Machine-learning estimates, not calculations

Compound  Space group  System  Method  Result
diamond cubic elemental silicon  Fd-3m  substitutional Ti neighboring vanadium in an interstitial position  ML-estimated HSE06 hybrid DFT  E_b (> 0 is attractive) for Fermi energy at the conduction band edge 0.44 eV
bixbyite Sc2O3  -  complex of Be in place of one Sc atom and interstitial Cu  ML-predicted HSE06  binding energy for all-neutral constituents 5.34 eV